Machine-learning estimates, not calculations

* monoclinic ZrO2, Cu_Zr–Cd_Zr: ML-hybrid DFT (HSE06) (remark: shallow levels aren't counted) transition level above valence band (+1/0) 0.52 eV
* β-Si3N4 [P6_3/m, hexagonal], Va_N–Ba_Si: ML-estimated hybrid DFT (HSE06) (remark: shallow levels aren't counted) transition level above valence band (+1/-1) 1.78 eV
* baddeleyite-type HfO2, Cr_i–Va_O: ML-predicted hybrid DFT (HSE06) (remark: shallow levels aren't counted) transition level above valence band (-1/-2) 5.18 eV
* α-Al2O3, Mn_Al–Fe_Al: estimated hybrid DFT (HSE06) (remark: shallow levels aren't counted) transition level above valence band (0/-1) 3.41 eV
* monoclinic ordered Hf0.5Zr0.5O2 [Pc, monoclinic], Mn_Hf–C_Hf, atomically ordered alloy: estimated hybrid DFT (HSE06) (remark: shallow levels aren't counted) transition level above valence band (+5/+3) 0.29 eV
* α-quartz GeO2 [P3_121, trigonal], S_O–La_Ge: estimated hybrid DFT (HSE06) (remark: shallow levels aren't counted) transition level above valence band (+1/0) 2.59 eV
* GaN, Be_i–Ge_Ga: surrogate hybrid DFT (HSE06) (remark: shallow levels aren't counted) transition level above valence band (+3/+1) 2.68 eV
* GaAs, Se_As–K_Ga: surrogate hybrid DFT (HSE06) (remark: shallow levels aren't counted) transition level above valence band (0/-1) 0.29 eV
* molybdenite (MoS2) [P6_3/mmc, hexagonal], H_i–Co_i: ML-estimated hybrid DFT (HSE06) (remark: shallow levels aren't counted) transition level above valence band (+2/0) 0.43 eV
* ZnO, N_i–Sn_Zn: ML-estimated hybrid DFT (HSE06) (remark: shallow levels aren't counted) transition level above valence band (+2/+1) 0.46 eV
* tetragonal HfSiO4 [I4_1/amd, tetragonal], La_Si–C_O: ML-estimated hybrid DFT (HSE06) (remark: shallow levels aren't counted) transition level above valence band (0/-1) 3.78 eV
* cubic Cu2O [Pn-3m, cubic], Va_Cu–S_O: ML-estimated hybrid DFT (HSE06) (remark: shallow levels aren't counted) transition level above valence band (0/-1) 1.14 eV
* AlN, Sc_Al–As_N: ML-estimated hybrid DFT (HSE06) (remark: shallow levels aren't counted) transition level above valence band (+3/+2) 0.55 eV
* diamond cubic Si [Fd-3m], Pt on Si's site next to interstitial N: surrogate hybrid DFT (HSE06) (remark: shallow levels aren't counted) transition level above valence band (0/-1) 0.69 eV
* 4H-SiC [P6_3mc, hexagonal], complex of the vanadium interstitial and Sr replacing C: ML-hybrid DFT (HSE06) (remark: shallow levels aren't counted) transition level above valence band (+1/0) 1.74 eV
* β-Ga2O3, N_i–Al_Ga: surrogate hybrid DFT (HSE06) (remark: shallow levels aren't counted) transition level above valence band (+1/0) 2.37 eV
* c-In2O3, Va_In–S_O: ML-predicted hybrid DFT (HSE06) (remark: shallow levels aren't counted) transition level above valence band (+2/+1) 1.9 eV
* zinc-blende SiGe [F-43m], O on Si's site next to Zn on Si's site, an ordered alloy: ML-predicted hybrid DFT (HSE06) (remark: shallow levels aren't counted) transition level above valence band (0/-1) 0.7 eV
* ZrSiO4 [I41/amd], As on O's site next to Zn on Si's site: estimated hybrid DFT (HSE06) (remark: shallow levels aren't counted) transition level above valence band (+3/+1) 1.91 eV
* alpha-quartz SiO2, Cd_Si–C_Si: ML-hybrid DFT (HSE06) (remark: shallow levels aren't counted) transition level above valence band (-1/-2) 3.19 eV
* cubic BAs [F-43m, cubic], Na_i–Cl_As: estimated hybrid DFT (HSE06) (remark: shallow levels aren't counted) transition level above valence band (+3/+2) 0.07 eV
* InP, C_i–Va_In: ML-hybrid DFT (HSE06) (remark: shallow levels aren't counted) transition level above valence band (+1/0) 0.5 eV
* h-BN, F_i–C_B: estimated hybrid DFT (HSE06) (remark: shallow levels aren't counted) transition level above valence band (0/-1) 5.13 eV
* alpha-SnO [P4/nmm], Cu on Sn's site next to K on Sn's site: surrogate hybrid DFT (HSE06) (remark: shallow levels aren't counted) transition level above valence band (0/-1) 0.41 eV
* ceria (CeO2) [Fm-3m], interstitial N next to interstitial O: ML-predicted hybrid DFT (HSE06) (remark: shallow levels aren't counted) transition level above valence band (+2/+1) 1.65 eV
* wurtzite BeO [P63mc], As on Be's site next to In on Be's site: surrogate hybrid DFT (HSE06) (remark: shallow levels aren't counted) transition level above valence band (0/-2) 7.49 eV
* InGaZnO4 [P2/m], Ag on Zn's site next to Zn on Ga's site, an ordered alloy: surrogate hybrid DFT (HSE06) (remark: shallow levels aren't counted) transition level above valence band (+1/0) 0.23 eV
* orthorhombic Si2N2O [Cmc2_1, orthorhombic], Va_N–Va_N: surrogate hybrid DFT (HSE06) (remark: shallow levels aren't counted) transition level above valence band (-1/-2) 4.52 eV
* hexagonal La2O3, C_i–C_La: estimated hybrid DFT (HSE06) (remark: shallow levels aren't counted) transition level above valence band (+1/-1) 3.41 eV
* cubic C [Fd-3m, cubic], Te_C–Si_C: ML-estimated hybrid DFT (HSE06) (remark: shallow levels aren't counted) transition level above valence band (+1/0) 3.19 eV
* MgO, H_i–Cu_i: ML-hybrid DFT (HSE06) (remark: shallow levels aren't counted) transition level above valence band (+2/0) 4.21 eV
* tetragonal SrTiO3 [I4/mcm, tetragonal], Zn_Sr–B_Sr: ML-estimated hybrid DFT (HSE06) (remark: shallow levels aren't counted) transition level above valence band (+3/+2) 0.38 eV